Estimates from a network trained on simulations

[ML-r²SCAN] Sr-Rh-Zn compound SrRhZn₂ (Cmcm, No. 63): rms electron group velocity at EF = 5.42 ×10⁵ m/s
[ML-r²SCAN] BiPdSnO₆ (bismuth palladium tin oxide) (P-31c, No. 163): rms electron group velocity at EF = 2.63 ×10⁵ m/s
[ML-r²SCAN] ScHf₂Al₃C₅ (scandium hafnium aluminum carbide) (P6₃/mmc, No. 194): rms electron group velocity at EF = 5.05 ×10⁵ m/s
[ML-r²SCAN] Zr-Pd-Pt compound Zr₄PdPt₅ (C2/m, No. 12): rms electron group velocity at EF = 3.64 ×10⁵ m/s
[ML-r²SCAN] TiMgNi (P-6): rms electron group velocity at EF = 2.50 ×10⁵ m/s
[ML-r²SCAN] ScCoAl4 (Cmcm): rms electron group velocity at EF = 5.43 ×10⁵ m/s
[ML-r²SCAN] Sr-Al compound Sr₅Al₃ (I4/mcm, No. 140): rms electron group velocity at EF = 2.49 ×10⁵ m/s
[ML-r²SCAN] Ti₂PtPdCu₂Co₂ (R3, No. 146): rms electron group velocity at EF = 3.08 ×10⁵ m/s
[ML-r²SCAN] Sr₃Mg₂Ti₆Zn₆Sn₆ (P2/m, No. 10): rms electron group velocity at EF = 2.80 ×10⁵ m/s
[ML-r²SCAN] Pu₂B₃C₂ (Cmmm, No. 65): rms electron group velocity at EF = 1.79 ×10⁵ m/s
[ML-r²SCAN] Sc-Ir compound Sc₂Ir₇ (R-3m, No. 166): rms electron group velocity at EF = 2.65 ×10⁵ m/s
[ML-r²SCAN] LaScPdAl (F-43m): rms electron group velocity at EF = 4.38 ×10⁵ m/s
[ML-r²SCAN] Y2Ir2Zn (P63/mmc): rms electron group velocity at EF = 4.40 ×10⁵ m/s
[ML-r2SCAN+rVV10] Mn₂CrO₆ (manganese chromium oxide) (P-6m2, No. 187): rms electron group velocity at EF = 1.49 ×10⁵ m/s
[ML-r²SCAN] Cr-Rh-Cu compound Cr₅Rh₆Cu (Immm, No. 71): rms electron group velocity at EF = 2.37 ×10⁵ m/s
[ML-r²SCAN] V2N3B2 (Cmmm): rms electron group velocity at EF = 3.28 ×10⁵ m/s
[ML-r²SCAN] CuFeAlB₂ (copper iron aluminum boride) (Amm2, No. 38): rms electron group velocity at EF = 3.96 ×10⁵ m/s
[ML-r²SCAN] Sc-Co-Rh-Zn compound Sc₄CoRh₂Zn (R-3m, No. 166): rms electron group velocity at EF = 3.71 ×10⁵ m/s
[ML-r²SCAN] Sc₂SrSiC (P4/mmm, No. 123): rms electron group velocity at EF = 3.32 ×10⁵ m/s
[ML-r²SCAN] Sr₂IrAlSe (strontium iridium aluminum selenide) (P-3m1, No. 164): rms electron group velocity at EF = 4.94 ×10⁵ m/s
[ML-r²SCAN] BaMgVPt₂Au (P3m1, No. 156): rms electron group velocity at EF = 3.27 ×10⁵ m/s
[ML-r²SCAN] Fe-Li-Al compound Fe₅LiAl₆ (Cmmm, No. 65): rms electron group velocity at EF = 2.83 ×10⁵ m/s
[ML-r²SCAN] Hf₃SnSe₃ (hafnium tin selenide) (P2₁/m, No. 11): rms electron group velocity at EF = 4.15 ×10⁵ m/s
[ML-r²SCAN] AgPd5 (Cmmm): rms electron group velocity at EF = 4.03 ×10⁵ m/s
[ML-r²SCAN] CaY₄Ga₆SiPd₇ (Pmm2, No. 25): rms electron group velocity at EF = 4.60 ×10⁵ m/s
[ML-r²SCAN] InCo2Rh (P4/mmm): rms electron group velocity at EF = 4.65 ×10⁵ m/s
[ML-r²SCAN] Mg-In-Cu-Ni compound MgIn₆Cu₆Ni₇ (P6₃/mmc, No. 194): rms electron group velocity at EF = 5.17 ×10⁵ m/s
[ML-r²SCAN] La-Hf-In-Pd compound La₆HfIn₄Pd₈ (Cmm2, No. 35): rms electron group velocity at EF = 2.94 ×10⁵ m/s
[ML-r²SCAN] Y6Sc4RhAuS7 (P4mm): rms electron group velocity at EF = 4.03 ×10⁵ m/s
[ML-r²SCAN] Cr-Co-Pd-Pt compound Cr₈Co₇Pd₈Pt (P4mm, No. 99): rms electron group velocity at EF = 2.50 ×10⁵ m/s
[ML-r²SCAN] Ti-Nb-Co-Rh compound Ti₁₂Nb₅Co₂Rh₉ (P4/mmm, No. 123): rms electron group velocity at EF = 3.30 ×10⁵ m/s
[ML-r²SCAN] ZnIn5Ga5CuRh4 (Cm): rms electron group velocity at EF = 6.39 ×10⁵ m/s